Estimated by a model fitted to DFT

Crystal, Symmetry, Case, Method, Remark, Result
theta-Al2O3, C2/m, Re on Al's site next to a vacancy of O, ML-predicted HSE06 hybrid DFT, -, "binding energy Eb (Re(Al)^{2+} + V(O)^{2+} ⇌ (Re(Al)-V(O))^{4+}, isolated defects minus complex) -2.03 eV"
bixbyite diindium trioxide, Ia-3, complex formed by a F atom occupying an O lattice site and a Si atom occupying an O lattice site, surrogate HSE06 hybrid DFT, -, "binding energy Eb (F(O)^{1+} + Si(O)^{6+} ⇌ (F(O)-Si(O))^{7+}, isolated defects minus complex) -1.5 eV"
HfZrO4, Pc, "F on O's site next to interstitial C, an ordered alloy", ML-predicted HSE06 hybrid DFT, -, "binding energy Eb (F(O)^{1+} + C(i)^{2-} ⇌ (F(O)-C(i))^{1-}, isolated defects minus complex) 0.74 eV"
InP (indium monophosphide), -, "K interstitial migration, charge state +1", ML-estimated HSE06 hybrid DFT, -, migration barrier 1.12 eV
4H-SiC, P63mc, Au on Si's site next to Sc on C's site, estimated HSE06 hybrid DFT, -, "binding energy Eb (Au(Si)^{1-} + Sc(C)^{0} ⇌ (Au(Si)-Sc(C))^{1-}, isolated defects minus complex) 2.43 eV"
beta-trisilicon tetranitride, -, complex formed by a Ti atom occupying a Si lattice site and a Mn interstitial, ML-HSE06 hybrid DFT, -, "binding energy Eb (Ti(Si)^{0} + Mn(i)^{3+} ⇌ (Ti(Si)-Mn(i))^{3+}, isolated defects minus complex) 0.35 eV"
alpha-quartz germanium(IV) oxide, P3_121, complex formed by an As atom occupying an O lattice site and a Sn atom occupying a Ge lattice site, ML-predicted HSE06 hybrid DFT, shallow levels aren't counted, (1+/0) charge transition level above the VBM 2.5 eV
AlN (aluminium nitride), -, complex formed by a Ge atom occupying an Al lattice site and a Sn atom occupying an Al lattice site, estimated HSE06 hybrid DFT, -, "binding energy Eb (Ge(Al)^{1+} + Sn(Al)^{1+} ⇌ (Ge(Al)-Sn(Al))^{2+}, isolated defects minus complex) -0.55 eV"
tetragonal rutile tin(IV) oxide, -, complex formed by a Si atom occupying a Sn lattice site and a Sn vacancy, ML-predicted HSE06 hybrid DFT, -, "binding energy Eb (Si(Sn)^{0} + V(Sn)^{0} ⇌ (Si(Sn)-V(Sn))^{0}, isolated defects minus complex) 1.09 eV"
GaSb (gallium(III) antimonide), -, "V(Ga)-mediated Ca(Ga) diffusion, charge state +2", ML-estimated HSE06 hybrid DFT, -, migration barrier 1.8 eV
GaN (gallium mononitride), -, complex formed by a Ca atom occupying a Ga lattice site and a Zr atom occupying a Ga lattice site, estimated HSE06 hybrid DFT, shallow levels aren't counted, (1+/0) charge transition level above the VBM 0.15 eV
Si (elemental silicon), -, complex formed by a substitutional N dopant and a Co interstitial, estimated HSE06 hybrid DFT, -, "binding energy Eb (N(Si)^{1-} + Co(i)^{1+} ⇌ (N(Si)-Co(i))^{0}, isolated defects minus complex) 1.57 eV"